Estimated by a model fitted to DFT

| crystal | space group | system | theory | remark | result |
|---|---|---|---|---|---|
| zincblende SiC | - | boron-fluorine pair (B_C–F_i) | surrogate HSE06 | shallow levels aren't counted | (+/0) defect level above the top of the valence band 0.83 eV |
| monoclinic HfO2 | - | phosphorus-titanium pair (P_Hf–Ti_Hf) | ML-predicted HSE06 | shallow levels aren't counted | (+/0) defect level below the bottom of the conduction band 2.11 eV |
| h-BN | P63/mmc | N on B's site next to Zn on B's site | ML-estimated HSE06 | - | Eb for EF at the VBM (isolated defects minus complex) 1.43 eV |
| diamond-cubic C | - | O_i migration, neutral | surrogate HSE06 | - | migration barrier 3.73 eV |
| monoclinic ZrO2 | P2_1/c | carbon-vacancy pair (C_Zr–V_Zr) | ML-HSE06 | - | Eb for C_Zr²⁻ + V_Zr⁴⁻ → (C_Zr–V_Zr)⁶⁻ (isolated defects minus complex) -0.19 eV |
| monoclinic Ga2O3 | - | lithium-fluorine pair (Li_Ga–F_i) | ML-estimated HSE06 | shallow levels aren't counted | (-/2-) defect level above the top of the valence band 2.19 eV |
| wurtzite AlN | P63mc | Nb on Al's site next to a vacancy of N | estimated HSE06 | shallow levels aren't counted | (0/-) defect level above the top of the valence band 4.21 eV |
| HfSiO4 | I41/amd | F on O's site next to Ge on Si's site | estimated HSE06 | - | Eb for EF at the VBM (isolated defects minus complex) 0.02 eV |
| gallium nitride (GaN) | - | carbon-yttrium pair (C_Ga–Y_Ga) | ML-HSE06 | - | Eb for C_Ga⁺ + Y_Ga⁰ + e⁻ → (C_Ga–Y_Ga)⁰ (isolated defects minus complex) 0.75 eV |
| Si | - | fluorine-lithium pair (F_i–Li_i) | ML-estimated HSE06 | - | Eb for F_i⁺ + Li_i⁺ → (F_i–Li_i)²⁺ (isolated defects minus complex) -0.14 eV |
| gallium arsenide (GaAs) | - | aluminum-aluminum pair (Al_Ga–Al_Ga) | estimated HSE06 | - | Eb for Al_Ga⁰ + Al_Ga⁰ → (Al_Ga–Al_Ga)⁰ (isolated defects minus complex) -0.04 eV |
| rutile GeO2 | P4_2/mnm | arsenic-zinc pair (As_O–Zn_Ge) | ML-HSE06 | - | Eb for As_O³⁺ + Zn_Ge⁰ → (As_O–Zn_Ge)³⁺ (isolated defects minus complex) 4.63 eV |
| sapphire (Al2O3) | - | iron-nickel pair (Fe_Al–Ni_Al) | ML-predicted HSE06 | - | Eb for EF at the VBM (isolated defects minus complex) -1.07 eV |
| Ge | - | silver-lithium pair (Ag_Ge–Li_i) | ML-estimated HSE06 | - | Eb for Ag_Ge²⁻ + Li_i⁺ → (Ag_Ge–Li_i)⁻ (isolated defects minus complex) 0.81 eV |